Surrogate-model predictions

polar orthorhombic hafnium dioxide [No. 29], H–C complex (H_i–C_Hf) | ML-predicted HSE06 | binding energy (positive if they attract) (C_Hf(+1) + H_i(+1) → C_Hf–H_i(+2)) 1.09 eV
4H-silicon carbide [No. 186], diffusion of the Au_Si-V_Si complex, q = -2 | ML-predicted r2SCAN | migration barrier 3.34 eV